{"formula": "AgPdIO4", "sg": "Imma", "xc": "ML-HSE06", "estimated band-gap energy [eV]": 1.82}
{"formula": "Ba7Sb2Te4", "sg": "I-43m", "xc": "ML-HSE06", "estimated band-gap energy [eV]": 1.75}